Read every value below as a machine-learned estimate of what the stated method would give, not as a calculation or measurement. Some random noise has been added.

Result for Ba on Si's site next to interstitial Sc in zinc-blende SiGe (F-43m, an ordered alloy), ML-HSE06 hybrid DFT level, pair binding energy for neutral defects (energy released on pairing): 3.0 eV.
Within the ML-r2SCAN meta-GGA approximation, the relaxed separation work (lower of the values for leaving the impurity on the film or on the substrate) for Fe (110) on ZrO2 (001) (baddeleyite structure) with 1.3e15 atoms/cm² of chlorine trapped beneath the film (remark: not checked against measurements) takes the value 0.05 J/m².
Next is La on C's site next to Mn on C's site in C (Fd-3m), where ML-HSE06 hybrid DFT puts the binding energy (neutral defects, positive = bound) at about 3.10 eV.
With exchange and correlation described by ML-r²SCAN+rVV10, the interfacial work of separation (both surfaces relaxed, impurity retained by the one that binds it more strongly) for the Pt (111)/La2O3 (0001) (A-type sesquioxide type) junction incorporating hydrogen at a coverage of 1/3 ML (remark: this method failed a lab check: a work of adhesion's change between two substrates) is about 1.2 J/m².
According to ML-r2SCAN meta-GGA, the segregation energy per dopant atom for one phosphorus atom in place of a host Si atom at the interface of Pt on Si (110) (remark: an idealized interface) equals -0.5 eV.
The ML-HSE06 hybrid DFT result for the Eb for neutral defects (positive means attraction) of the sulfur-lithium pair (S_O–Li_Ga) in beta-Ga2O3 (C2/m) is 1.02 eV.
Question: For C on Si's site next to interstitial Au in diamond cubic Si (Fd-3m), what is the association energy (positive means attraction) for neutral pair from neutral constituents in ML-HSE06 hybrid DFT? Answer: 0.7 eV.
For the binding energy of the complex for neutral defects (> 0 is attractive) of the Fe–Ag complex (Fe(i)–Ag(i)) in 3C-silicon carbide (F-43m), ML-HSE06 hybrid DFT yields 1.9 eV.
Based on ML-r²SCAN+rVV10, the work of separation after relaxation for Au (001) on CoSi (110) (FeSi type) with 9.8e14 aluminum atoms per square centimetre where the two meet (remark: this method has passed no lab check, and failed one on pairs that react) is estimated at 2.5 J/m².
For interstitial silver neighboring interstitial sodium (Ag(i)–Na(i)) in bixbyite In2O3 (Ia-3, No. 206), the ML-HSE06 hybrid DFT binding energy (neutral defects, positive means attraction) is 0.4 eV.
For the N_Si substitutional defect in the interfacial region of Ca/Si (111) (remark: an idealized interface), ML-r2SCAN meta-GGA gives the interface segregation energy (lowest-energy interface site minus semiconductor bulk site) as -1.3 eV.
In this work, the segregation energy per dopant atom for the YB12 (relaxed from COD 2310102)/Si (110) interface with a single aluminum atom replacing Si (remark: an idealized interface) at the ML-r2SCAN meta-GGA level is -0.2 eV.
The entry for a complex of a silver interstitial and a substitutional manganese impurity in diamond cubic silicon (Fd$\bar{3}$m, #227) records the ML-HSE06 hybrid DFT E$_{bind}$ (positive = bound) for neutral pair from neutral constituents as 2.0 eV.
In ML-r²SCAN+rVV10, the relaxed separation energy per unit area associated with TaSi2 (11-21) (C40 type) coated with CuZn (110), with sulfur at 2.6 atoms per nm² at the boundary (remark: this method has passed no lab check, and failed one on pairs that react) is 1.56 J/m².
For the binding energy (positive if they attract) (between neutral defects) of a Re dopant on a Si site next to an Ag dopant on a Ge site in zinc blende SiGe (F$\bar{4}$3m, chemically ordered alloy), ML-HSE06 hybrid DFT yields 1.07 eV.
The entry for an extra hafnium atom between lattice sites attached to a vacancy decorated with three Mg on adjacent substitutional sites in diamond-cubic germanium (Fd$\bar{3}$m, #227) (remark: all defects neutral) records the ML-HSE06 hybrid DFT incremental interstitial binding energy as 2.3 eV.
[ML-r²SCAN+rVV10] The relaxed separation energy per unit area for Ag (111) on Pd2Si (10-11) (Fe2P type) with 1/2 ML of chlorine between them (remark: this method has passed no lab check, and failed one on pairs that react) is about 0.8 J/m².
Result for Co (0001) on Al-terminated LiAlO2 (101) (γ-LiAlO2 type) with chlorine at 0.31 monolayer coverage where the two meet (remark: this method failed a lab check: a work of adhesion's change between two substrates), ML-r²SCAN+rVV10 level, relaxed film-substrate work of separation: 0.4 J/m².
